Ni6AlSn in No. 186, (21-30) slab; ML-r2SCAN; vacuum work function: 4.42 eV
AuCu/gallium arsenide (001); ML-r2SCAN; interfacial energy: 0.80 J m-2